Estimates, from a fitted model

For each compound: ML-estimated enthalpy of formation [eV/atom]; ML-estimated Debye temperature [K]; ML-estimated thermal conductivity [W/m·K]; ML-estimated incompressibility [GPa]; ML-estimated highest phonon frequency [cm⁻¹]
CsZnF$_{3}$ (cesium trifluorozincate) [Pnma, no. 62]: -2.86, 257, 1.6, 37.6, 455
Ba$_{2}$SCl$_{2}$: -2.74, 218, 1.6, 34.6, 213
SGaO4F: -1.98, 499, 4.2, 64, 1277
Ag$_{2}$GeO$_{3}$ (silver metagermanate): -1.01, 231, 1.2, 79, 793
Si0.98Ge0.02O2 [P3121]: -3.13, 559, 5.6, 38.7, 1180
BeBrF$_{7}$: -1.83, 227, 1.4, 10.8, 892
Dy2Zn6Fe2Si3O18: -2.53, 480, 3.0, 151, 962
ZrAu [P2$_{1}$3, no. 198]: -0.58, 246, 29, 141, 175